Estimates only: a machine-learned model predicted what each named method would give, and no value below is a calculation or measurement. Some random noise has been added.

Estimated hybrid DFT (HSE06) E_bind (neutral defects, energy released on pairing) for Ni on Mo's site next to Sb on S's site in 2H-MoS2 (P63/mmc): about 1.4 eV.
The estimated hybrid DFT (HSE06) functional places the Eb (positive means attraction) for neutral defects for a nearest-neighbor Hf(i)–Cl(O) pair in wurtzite zinc monoxide (No. 186) at -1.37 eV.
For interstitial F adjacent to a substitutional Br impurity at the Sb site (F_i–Br_Sb) in GaSb, estimated hybrid DFT (HSE06) gives the pair binding energy (neutral defects, positive means attraction) as 1.7 eV.
For reference, the estimated hybrid DFT (HSE06) binding energy (positive if they attract) (between neutral defects) for the Cl_O–Si_Al complex in theta-aluminium oxide is -0.3 eV.
The complex binding energy (neutral pair from neutral constituents, positive = bound) for the complex formed by indium substituting for gallium and carbon substituting for nitrogen in wurtzite gallium nitride, according to estimated hybrid DFT (HSE06), is about 0.48 eV.
Note that the estimated hybrid DFT (HSE06) Eb (neutral pair from neutral constituents, energy cost of separating the pair) for the V(Si)-P(Zr) complex in zircon-type ZrSiO4 is 6.87 eV.
The value we adopt for the estimated hybrid DFT (HSE06) binding energy (positive if they attract) (between neutral defects) of a Nb–Hf defect pair (Nb(Zn)–Hf(i)) in indium gallium zinc oxide (P2/m, ordered alloy structure) is about -0.9 eV.
